Task: estimate the ML-r2SCAN with HSE06 band edges result for a Vac_{V} center in Mg2VNi3Sb3 (Cc) (remark: further charges may be stable).
Answer: (-/0) thermodynamic transition level above the valence band edge 0.24 eV

Q: What does ML-r2SCAN and r2SCAN+rVV10 give for MgBeSe2 (R3m)?
A: The εs is 7.6.